# Learned estimates of DFT results for known or invented materials (not simulated directly)

With ML-r2SCAN, we obtain for the cubic V$_{2}$IrGe(110) surface (space group F-43m) a work function φ of 4.48 eV.